Estimates from a network trained on simulations for materials that may not exist (not simulated directly).

Formula; Space group; Method; Predicted bandgap energy [eV]
BaAg3Sb2; C2/m; ML-r²SCAN+rVV10; 0.0
Mg4Sn3GeN8; Pm; ML-r²SCAN+rVV10; 1.6
TiPt3Sb5; P1; ML-r²SCAN+rVV10; 0.0
Ti3Mn15Ru2Rh6W12; F222; ML-DFT (r2SCAN); 0.0